Estimates only: a machine-learned model predicted what each named method would give, and no value below is a calculation or measurement. Some random noise has been added.

Modelling In(101)/Mn5Si3-type Ti5Si3(10-10) with Mn at 0.27 monolayer coverage between film and substrate (remark: not checked against measurements) with ML-predicted r2SCAN, one finds that the interfacial work of separation is 1.8 J/m².
Next is W at an interstitial site directly beside the Pd-on-Hf substitution in monoclinic HfO2, where ML-predicted HSE06 puts the pair binding strength (energy by which the neutral pair lies below its separate neutral constituents) at 7.6 eV.
Estimated incremental interstitial binding energy for germanium containing one Hf atom in an interstitial position attached to a vacancy whose nearest neighbours include three As (remark: all defects neutral) (ML-predicted HSE06): about 2.3 eV.
According to ML-predicted r2SCAN, the dopant segregation energy (positive if the dopant prefers the semiconductor interior to every interface site) for a single C atom replacing Si at the interface that Si(001) forms with TiN (remark: an idealized interface) equals -1.0 eV.
ML-predicted HSE06 neutral binding energy (referenced to the two isolated neutral defects, positive if pairing is favoured) for S on the O sublattice in the first coordination shell of an interstitial Al atom in TiO2 (I41/amd): -0.3 eV.
[ML-predicted HSE06] The trapping energy (energy released when the neutral cluster binds one more neutral interstitial) for the N interstitial trapped by the Be2V cluster in Si (Fd-3m) is 4.2 eV.
The segregation energy (minimum dopant energy over interface sites minus its energy within the semiconductor) that ML-predicted r2SCAN assigns to the Zn_i defect at the amorphous Lu0.8Nb0.2O1.7/Ge(001) interface (remark: an idealized interface; a learned potential made the glass) is -2.6 eV.
ML-predicted r2SCAN relaxed separation energy per unit area for an interface holding an amount of C equivalent to 0.86 ML between Ir(111) and ZnGa2O4(001) (spinel structure) (remark: not checked against measurements): 1.0 J/m2.
The table lists the ML-predicted HSE06 defect-pair binding energy (all species neutral, positive for attraction) for the 1NN complex of Sc on the Ce sublattice with substitutional Cl on the O site in CeO2 as 1.54 eV.
We consider a single C interstitial at the buried interface of Ni5Ga3-covered Si(001) (remark: an idealized interface), for which the ML-predicted r2SCAN segregation energy (negative when the best interface site is more stable than a site inside the semiconductor) is -2.3 eV.
For the relaxed film-substrate work of separation of the Cu(001)/baddeleyite-type HfO2(-111) interface after the addition of 1.1e15 Cl atoms per square centimetre (remark: not checked against measurements), ML-predicted r2SCAN yields 0.8 J/m².
For the interfacial segregation energy (energy at the preferred interface site, taking the semiconductor interior as zero) for substitutional Ga located at the Si(110)/Lu boundary (remark: an idealized interface), the ML-predicted r2SCAN value is about -1.0 eV.
